Estimates for ideal, clean interfaces

Calculations on P6/mmm ZrB2(10-11) on Pm-3m HfRu(100) with ML-estimated r²SCAN+rVV10 yield an ideal work of separation of 4.52 J/m².
Calculations on Zr (0001)/LaSn3 (110) with ML-estimated r²SCAN+rVV10 yield an ideal work of separation of 2.68 J/m².
With ML-estimated r²SCAN+rVV10, we obtain for ScS (100)/ZnGa2O4 (100) (remark: this method failed a lab check: work of separation) an ideal work of separation of 2.25 J/m².
Calculations on I4/mcm W5Si3(110) on P-6m2 ZrTe(10-11) with ML-estimated r²SCAN+rVV10 yield an ideal work of separation of 2.9 J/m².
Calculations on Cr (100)/SrZn2P2 (0001) with ML-estimated r²SCAN+rVV10 (remark: this method failed a lab check: work of separation) yield an ideal work of separation of 2.1 J/m².
Calculations on Ni (110)/SrMnO3 (110) with ML-estimated r²SCAN+rVV10 (remark: this method failed a lab check: work of separation) yield an ideal work of separation of 2.08 J/m².
Calculations on Au (111) on a ZrO2 (100) (polar orthorhombic hafnia type) substrate with ML-estimated r²SCAN+rVV10 (remark: this method failed a lab check: a work of adhesion's change between two substrates) yield an ideal work of separation of 0.71 J/m².
Calculations on Ir (111) on a sinoite-type Si2N2O (010) substrate with ML-estimated r²SCAN+rVV10 (remark: this method failed its lab check) yield an ideal work of separation of 2.32 J/m².
With ML-estimated r²SCAN+rVV10, we obtain for Y (0001) on a rock salt-type ZrC (110) substrate (remark: this method has passed no lab check, and failed one on pairs that react) an ideal work of separation of 3.88 J/m².
With ML-estimated r²SCAN+rVV10, we obtain for WC (10-11)/SnS (100) (remark: this method failed a lab check: work of separation) an ideal work of separation of 2.27 J/m².
With ML-estimated r²SCAN+rVV10, we obtain for Pt3Ge (112)/rock-salt NbN (100) an ideal work of separation of 2.51 J/m².
With ML-estimated r²SCAN+rVV10, we obtain for RbDyO2 (0001)/TiPtSn (110) an ideal work of separation of 0.45 J/m².
Calculations on TiAl (001)/Ba2CaWO6 (110) with ML-estimated r²SCAN+rVV10 (remark: this method failed a lab check: work of separation) yield an ideal work of separation of 2.63 J/m².
Calculations on TiSi2 (111) (Fddd)/NdRhO3 (001) with ML-estimated r²SCAN+rVV10 (remark: this method failed a lab check: work of separation) yield an ideal work of separation of 2.86 J/m².
Calculations on Fm-3m RbF(100) on F-43m DyNiSb(100) with ML-estimated r²SCAN+rVV10 yield an ideal work of separation of 0.64 J/m².
With ML-estimated r²SCAN+rVV10, we obtain for YPd3 (110)/MnF2 (100) (remark: this method failed a lab check: work of separation) an ideal work of separation of 1.61 J/m².
With ML-estimated r²SCAN+rVV10, we obtain for CaCl2 (110)/Sr2Nb2O7 (010) an ideal work of separation of 0.32 J/m².
With ML-estimated r²SCAN+rVV10, we obtain for Mo2B (101)/InTe (100) an ideal work of separation of 2.13 J/m².
Calculations on Ta (100)/hexagonal C (0001) with ML-estimated r²SCAN+rVV10 yield an ideal work of separation of 1.54 J/m².
Calculations on Lu2SiO5 (10-1)/SrGa2Te4 (110) with ML-estimated r²SCAN+rVV10 yield an ideal work of separation of 0.78 J/m².
Calculations on LuRh2 (100)/hexagonal CdSe (11-20) with ML-estimated r²SCAN+rVV10 (remark: this method failed a lab check: work of separation) yield an ideal work of separation of 2.05 J/m².
With ML-estimated r²SCAN+rVV10, we obtain for V2B3 (010)/TbN (100) (remark: this method failed a lab check: work of separation) an ideal work of separation of 2.58 J/m².
Calculations on Ni3P (110)/HfH2 (101) with ML-estimated r²SCAN+rVV10 yield an ideal work of separation of 2.89 J/m².
Calculations on PbSe (110)/KSmS2 (10-14) with ML-estimated r²SCAN+rVV10 yield an ideal work of separation of 0.46 J/m².